Machine-learning estimates for known or invented materials (not first-principles results)

With ML-DFT (r2SCAN), we obtain for K15YbGa6P2O29 (Cc) (at 300 K) an isotope-pure lattice thermal conductivity (LTC) of 0.76 W/mK.
Calculations on Hg2 In4 S3 Se3 (No. 187) with ML-r2SCAN+rVV10 yield an isotope-pure κph at T = 300 K, averaged over directions (BTE, r2SCAN) of 2.22 W/mK.
With ML-hybrid DFT (HSE06), we obtain for Al2 Ca5 O14 Si3(0 1 -2) (No. 1) (from the bulk band edges) an E_vac − E_VBM of 7.28 eV.
With ML-r2SCAN+rVV10, we obtain for RuAl(110) on Pd2Si(0001) (Fe2P structure) (remark: this method failed a lab check) an ideal work of separation of 3.33 J/m^2.
Calculations on bilayer ScAgP2S6 with ML-r2SCAN+rVV10 (remark: this method failed a lab check) yield a W_sep of 0.242 J/m^2.
With ML-r2SCAN+rVV10 with HSE06 band edges, we obtain for Y3TaO7(100) on top of Ag2BaSnSe4(001) a hole barrier from the film into the substrate of -2.90 eV.
With ML-DFT (r2SCAN), we obtain for N2 Na1 P1 (No. 122) a static relative permittivity of 8.8.
With ML-DFT (r2SCAN), we obtain for copper diphosphide (No. 14) a bulk modulus of 98 GPa.
With ML-r2SCAN+rVV10, we obtain for non-crystalline W0.46C0.43H0.11 (mass density 2.487 g cm⁻³) (remark: a learned potential made the glass) an E-modulus of 326 GPa.
With ML-DFT (r2SCAN), we obtain for aluminum zinc rhenium oxide (Al3Zn4ReO2) (No. 2) an orientation-averaged linear expansion coefficient α(300 K) of 11.9 ppm/°C.
With ML-r2SCAN+U and HSE06, we obtain for MgMn3TiO8 (Cm) a static relative permittivity of 14.5.
With ML-r2SCAN+rVV10, we obtain for 2L-YTe2Se (remark: this method failed a lab check) a W_sep of 0.387 J/m^2.
With ML-r2SCAN+rVV10 with HSE06 band edges, we obtain for Tl(0001) on top of γ-LiAlO2-structured LiAlO2(100) an electron injection barrier of 2.02 eV.
Calculations on Ag1 In5 S4 Se4 (No. 111) with ML-HSE06 with spin-orbit coupling where it matters, averaged at 300 K, over all directions yield an average effective mass of holes with the HSE06 hybrid functional of 1.21 mₑ.
With ML-r2SCAN+rVV10, we obtain for AgMg(110) on top of CoO-terminated delafossite-structured PtCoO2(01−11) (remark: this method failed a lab check) an ideal work of separation of 2.54 J/m^2.
Calculations on crystalline HfTaN2 on amorphous SiO2 with ML-DFT (r2SCAN) (remark: a learned potential made the glass) yield an unrelaxed work of adhesion of 0.62 J/m^2.
With ML-r2SCAN+rVV10 and HSE06, we obtain for cesium indium hafnium bromide (CsInHfBr6) (No. 113) an ε∞ of 3.52.
With ML-r2SCAN+rVV10 with HSE06 band edges, we obtain for the Zn(0001)/1L-Bi2Se3 junction (remark: this method failed a lab check) an electron injection barrier of -0.78 eV.
With ML-r2SCAN+rVV10 with HSE06 band edges, we obtain for Co(0001) on YOF(0001) (rhombohedral oxyfluoride structure) an electron injection barrier of 3.08 eV.
With ML-r2SCAN+rVV10, we obtain for Au2O3(010) on top of CsHgF3(100) (remark: this method failed a lab check) an ideal work of separation of 1.39 J/m^2.
Calculations on Ca3 S1 Se2 (No. 1) with ML-DFT (r2SCAN) yield a bulk modulus of 51.1 GPa.
With ML-DFT (r2SCAN), we obtain for scandium zinc silicide (Sc2ZnSi3) (No. 69) a heat of formation of -0.54 eV per atom.
With ML-r2SCAN+rVV10, we obtain for the Hf(0001)/1L-BiOI junction a rigid work of separation of 1.00 J/m^2.
Calculations on C2 Nd4 Te3 (No. 62) with ML-r2SCAN+rVV10 yield a me* of 0.89 mₑ.
Calculations on C_{O} in indium orthoborate (No. 167) (optimal growth conditions for forming the defect) with ML-r2SCAN with HSE06 band edges (remark: further charges may be stable) yield a defect formation enthalpy with the Fermi energy at midgap of 4.22 eV.
With ML-hybrid DFT (HSE06), we obtain for scandium titanium nitride (ScTi5N6) (No. 12) an estimated E_gap of 0.00 eV.
With ML-r2SCAN+rVV10, we obtain for amorphous Mo63Zr37 oxide (remark: a learned potential made the glass) a mass density of 4.96 g cm⁻³.
With ML-DFT (r2SCAN), we obtain for amorphous nickel-zirconium-titanium (70 at.% Ni, 20 at.% Zr and 10 at.% Ti) (remark: a learned potential made the glass) a formation energy E_f of -0.30 eV per atom.
Calculations on BaCa5O6 (C2/m) with ML-r2SCAN+rVV10 yield a bulk modulus of 108 GPa.
With an ML model of a dielectric-dependent hybrid with spin–orbit coupling, we obtain for β-Al0.75Ga1.25O3/β-AlIn0.5Ga0.5O3 on β-Al0.5Ga1.5O3(001) (remark: this method failed a lab check) an electron barrier from the first layer into the second layer of -0.56 eV.
Calculations on Ag(001) on top of cubic perovskite-structured KMgF3(110) with ML-r2SCAN+rVV10 (remark: this method failed a lab check) yield an ideal work of separation of 0.46 J/m^2.
With ML-r2SCAN+rVV10, we obtain for the (10-11) facet of francium magnesium fluoride (FrMgF3) (No. 194) an E_vac − E_VBM of 6.65 eV.